Q: What does ML-r2SCAN+rVV10 give for orthorhombic Ba3Sr6InB6Sb13 (Amm2)?
A: The shear modulus μ is 21 GPa.

Task: estimate the ML-DFT (r2SCAN) result for orthorhombic Sc3BiAs (Pmmn).
Answer: shear modulus μ 43 GPa

Q: What does ML-DFT (r2SCAN) give for tetragonal La2MgRh3In4 (P-4m2)?
A: The shear modulus μ is 15 GPa.

Task: estimate the ML-r2SCAN+rVV10 result for KBaSeF (P4/nmm).
Answer: shear modulus μ 17 GPa

Task: estimate the ML-DFT (r2SCAN) result for Ba2Au4ZnGa3 (P-4m2).
Answer: shear modulus μ 16 GPa

Q: What does ML-DFT (r2SCAN) give for Eu8PdPtRh2 (P1)?
A: The shear modulus μ is 15 GPa.

Task: estimate the ML-DFT (r2SCAN) result for monoclinic Hf2TiO6 (C2/c).
Answer: shear modulus μ 78 GPa

Task: estimate the ML-DFT (r2SCAN) result for orthorhombic Ti3ReSiPt7 (Ama2).
Answer: shear modulus μ 98 GPa

Task: estimate the ML-r2SCAN+rVV10 result for trigonal MgSn3Se4O2Cl2 (P-3m1).
Answer: shear modulus μ 20 GPa

Task: estimate the ML-DFT (r2SCAN) result for hexagonal LaRh (P63/mmc).
Answer: shear modulus μ 23 GPa

Task: estimate the ML-DFT (r2SCAN) result for hexagonal Gd2GaCu2Sn (P63mc).
Answer: shear modulus μ 50 GPa

Task: estimate the ML-r2SCAN+rVV10 result for monoclinic Ca3MgNi2 (C2/m).
Answer: shear modulus μ 15 GPa

Q: What does ML-DFT (r2SCAN) give for orthorhombic BaSrGa5SiNi (Cmcm)?
A: The shear modulus μ is 39 GPa.

Q: What does ML-DFT (r2SCAN) give for cubic Sc2GaO4 (P4332)?
A: The shear modulus μ is 62 GPa.

Q: What does ML-DFT (r2SCAN) give for Pd4Ge (I4/m)?
A: The shear modulus μ is 35 GPa.

Q: What does ML-DFT (r2SCAN) give for RhPd4Pt4 (I4/mmm)?
A: The shear modulus μ is 75 GPa.